| compound | symmetry | method | lead of parallel spins over the best other order [meV per magnetic atom] |
|---|---|---|---|
| FeGaO24P6Ti2Zn2 | R3 | ML-r2SCAN+U | -1 |
| FI3U | C2/m | ML-r2SCAN+rVV10 | 0 |